Surrogate-model predictions

monoclinic HfO2, 1NN complex of Be on the Hf sublattice with N at an interstitial site by ML-estimated HSE06 => binding energy (positive if they attract) (Fermi level at mid-gap) 1.63 eV
Si3N4, O atom at an interstitial site in the +2 charge state, β-phase by ML-estimated HSE06 => migration barrier 1.59 eV
CuAu-type In0.5Ga0.5As, complex formed by Ag on the In site and vanadium at an interstitial site, ordered alloy by surrogate HSE06 => binding energy of the complex (isolated defects minus complex) for Fermi energy at the valence band edge 1.61 eV
HfZrO4 [Pc], Be on Hf's site next to interstitial O, an ordered alloy by ML-estimated HSE06 => neutral-state association energy 2.02 eV
α-quartz SiO2, As_O-As_Si pair by estimated HSE06 (remark: shallow levels aren't counted) => transition level below conduction band (+2/+1) 6.35 eV
zinc-blende ZnS [F-43m], Ge at a site normally held by Zn and a single Ga atom replacing Zn on neighbouring sites by estimated HSE06 => energy lowering upon pairing, Ga_Zn(-1) + Ge_Zn(0) → Ga_Zn–Ge_Zn(-1) 0.26 eV
quartz-type GeO2, F on O's site next to Sr on Ge's site by estimated HSE06 (remark: shallow levels aren't counted) => ε(+2/+1) − E_V 0.53 eV
rutile (TiO2), Be_Ti-Y_Ti pair by ML-HSE06 (remark: shallow levels aren't counted) => energy of the +1/0 transition above the valence band top 0.45 eV
3C-SiC, Be on the C sublattice adjacent to P on the Si sublattice by estimated HSE06 => binding energy (Fermi level at the conduction band's bottom) 1.97 eV
fluorite CaF2, N_F-V_Ca pair by ML-HSE06 => reaction energy gain for N_F(+3) + v_Ca(0) → N_F–v_Ca(+3) 4.06 eV
diamond-cubic Ge [Fd-3m], In at a Ge site next to a Mn_i interstitial by ML-estimated HSE06 => stabilization energy of the pair in In_Ge(-1) + Mn_i(+1) → In_Ge–Mn_i(0) 0.55 eV
bixbyite In2O3, complex of a single Br atom replacing O and substitutional N on the O site at nearest-neighbour separation by ML-estimated HSE06 => reaction energy gain for Br_O(+1) + N_O(-1) → Br_O–N_O(0) 0.63 eV